Predictions of a model fitted to DFT for possibly hypothetical materials (not simulated directly).

With ML-r2SCAN meta-GGA, we obtain for tetragonal CrPt6Au (P4/mmm, tetragonal) an elastic constant (C44) of 79.6 GPa.
Calculations on triclinic ordered Rb2Y6Hf1.5Zr1.5ThO18 (P-1, triclinic) with ML-r²SCAN+rVV10 yield an elastic constant (C44) of 45.5 GPa.